Estimates from a network trained on simulations for real and hypothetical materials (not calculations).

At the ML-r²SCAN level, AuPd3Ga10 [Cmcm, no. 63] shows a net magnetization of 0.000 μB per atom.
At the ML-r²SCAN level, Pd5C3Bi [C2, no. 5] shows a net magnetization of 0.000 μB per atom.